ML-r2SCAN+rVV10 with HSE06 band edges gives the cubic Cs2PtCl6 (100)/olivine-type Ca2GeO4 (100) heterojunction a valence offset (film less substrate) of -0.52 eV.
ML-r2SCAN+rVV10 with HSE06 band edges gives the rhombohedral InF3 (01-12)/rhombohedral RbSmSe2 (10-14) heterojunction (remark: 4f levels left out) a valence offset (film less substrate) of -5.11 eV.
ML-r2SCAN+rVV10 with HSE06 band edges gives the rhombohedral Bi2Te3 (0001)/cubic Cu3TaSe4 (110) heterojunction a valence offset (film less substrate) of -0.34 eV.
ML-r2SCAN+rVV10 with HSE06 band edges predicts that F-43m ZnS(110) on R-3m KNdTe2(10-14) (remark: 4f levels left out) has a valence offset (film less substrate) of -1.27 eV.